Estimates, from a fitted model

For each compound: ML-estimated band gap [eV]; ML-estimated Young's modulus [GPa]; ML-estimated melting point T_m [K]; ML-estimated heat of formation [eV/atom]; ML-estimated mean atomic volume [Å³]
Sr3Ge6N2Se12: 2.09 46.8 1011 -0.81 26
LiGa0.69In0.31Te2: 1.82 31.8 935 -0.70 30
Sm₂Ag₂TeSe₃: 1.38 62 1439 -1.29 26
BaGa₁.₉₄In₀.₀₆SiS₆ (P1): 3.68 60 1330 -1.29 23
LiSc₀.₄In₀.₆Te₂: 1.37 31.6 1038 -0.92 30
GaAs₀.₉₆Bi₀.₀₄ (F-43m): 1.12 107 1342 -0.39 23
Ba10B3Br3O13: 4.82 62 1674 -3.02 20
KLiMnZnSe₃: 2.50 38.4 1149 -1.13 24